Estimates, from a fitted model

# ML-estimated thermal conductivity [W/(m K)]; ML-estimated volume per atom V₀ [Å³]; ML-estimated formation enthalpy [eV/atom]; ML-estimated Debye temperature [K]
Y2Cd2O5 is 3.78 14.51 -2.74 362
TiNiAs is 5.3 13.70 -0.79 385
CsNi2Se3 is 1.39 25.9 -0.65 157
MgSn2CdAs4 is 3.59 27.5 -0.26 244
MnV4Se8 is 2.25 19.90 -0.86 249
Cd0.02Mg0.98Te is 5.0 32.7 -1.06 198
Ag2Se3 is 0.67 23.3 -0.07 157
YbMgPdAu is 34.2 19.25 -0.72 187